We used a machine-learned model to estimate what the named method would give for every value below; these are not calculations or measurements. Some random noise has been added.

The minimum segregation energy (interface minus semiconductor interior, at the most favourable site) that ML-predicted r2SCAN assigns to interstitial Ag at the interface of Si(001) with an overlayer of a-Ta₀.₇Ga₀.₃O₂.₂ (remark: an idealized interface; a learned potential made the glass) is -1.1 eV.
What does ML-predicted r2SCAN give for the best-site segregation energy of the PtGa₂/Ge(111) interface with an extra N atom between lattice sites (remark: an idealized interface)? -0.6 eV.
The segregation energy (negative when the best interface site is more stable than a site inside the semiconductor) that ML-predicted r2SCAN assigns to an interstitial Sc atom at the interface of Ta on Ge(110) (remark: an idealized interface) is -3.1 eV.
For Ir on Si(111) with an extra Pt atom between lattice sites at the interface (remark: an idealized interface), we find the ML-predicted r2SCAN segregation energy (negative when the best interface site is more stable than a site inside the semiconductor) to be -2.95 eV.
In the ML-predicted r2SCAN description of interstitial Ta at the interface between NiP₃ (relaxed from COD 1526484) and Si(110) (remark: an idealized interface), the interface segregation energy (referenced to the dopant inside the semiconductor, negative if the best interface site attracts it) is -2.4 eV.
Turning to Mo₃Ga (relaxed from COD 4003990) on Si(110) with the Se_Si substitutional defect at the interface (remark: an idealized interface), the ML-predicted r2SCAN dopant segregation energy amounts to about -2.60 eV.
For an interstitial Sc atom at the interface between Nb₃Ga (relaxed from COD 1522559) and Ge(110) (remark: an idealized interface), ML-predicted r2SCAN gives the segregation energy as -2.31 eV.
With exchange and correlation described by ML-predicted r2SCAN, the minimum segregation energy (interface minus semiconductor interior, at the most favourable site) for substitutional Te at an interface site in the Zr₅Ge₃ (Mn5Si3 type)/Si(110) stack (remark: an idealized interface) is -2.1 eV.
Evaluating the dopant segregation energy for Zn on the Ge sublattice at the plane of contact between Gd₃Si₅ (AlB2 type with ordered vacancies) and Ge(111) (remark: an idealized interface) with ML-predicted r2SCAN gives -0.6 eV.
[ML-predicted r2SCAN] The segregation energy per atom (most stable interface position minus a position inside the semiconductor) for Sb substituting for Si in the interfacial region of Gd₃Si₅/Si(110) (remark: an idealized interface) is about -1.3 eV.
Our ML-predicted r2SCAN estimate of the bulk-to-interface transfer energy (dopant energy at the best interface site minus that in the semiconductor) for substitutional Sn at the WN (WC type)/Si(110) interface (remark: an idealized interface) is -0.7 eV.
The entry for substitutional S on the Si site at an interface site in the Mo₈P₅/Si(111) stack (remark: an idealized interface) records the ML-predicted r2SCAN minimum segregation energy (interface minus semiconductor interior, at the most favourable site) as -3.17 eV.
